Surrogate-model predictions

compound	space group	case	functional	result
quartz-type germania	-	(Li(Ge) + C(Ge)) complex	surrogate HSE06	association energy (energy released on pairing) for C(Ge) (q = 0) + Li(Ge) (q = -3) -> (C(Ge)-Li(Ge)) (q = -3) 0.67 eV
rutile stannic oxide	P42/mnm, no. 136	(Si(Sn) + P(Sn)) complex	surrogate HSE06	association energy (energy released on pairing) for neutral defects 0.44 eV
bixbyite In2O3	Ia-3	C on In's site next to interstitial H	surrogate HSE06	association energy (energy released on pairing) for C(In) (q = +1) + H(i) (q = +1) + e⁻ -> (C(In)-H(i)) (q = +1) 1.24 eV
hafnium orthosilicate	I41/amd, no. 141	(Ti(Hf) + C(Hf)) complex	ML-predicted HSE06	association energy (energy released on pairing) for C(Hf) (q = +2) + Ti(Hf) (q = 0) -> (C(Hf)-Ti(Hf)) (q = +2) 0.27 eV
wurtzite beryllia	-	(Ga(Be) + C(O)) complex	ML-predicted HSE06	association energy (energy released on pairing) for C(O) (q = +3) + Ga(Be) (q = +1) -> (C(O)-Ga(Be)) (q = +4) -1.21 eV
monoclinic HfO2	P21/c	In on Hf's site next to interstitial N	ML-HSE06	association energy (energy released on pairing) for In(Hf) (q = -1) + N(i) (q = -1) -> (In(Hf)-N(i)) (q = -2) -0.11 eV
low quartz (silicon dioxide)	-	(Na(i) + Cu(Si)) complex	ML-estimated HSE06	association energy (energy released on pairing) for Cu(Si) (q = -2) + Na(i) (q = +1) -> (Cu(Si)-Na(i)) (q = -1) 2.92 eV
monoclinic zirconium dioxide	-	(F(i) + Be(i)) complex	ML-estimated HSE06	association energy (energy released on pairing) for Fermi level at the host's own trapped hole's level -0.05 eV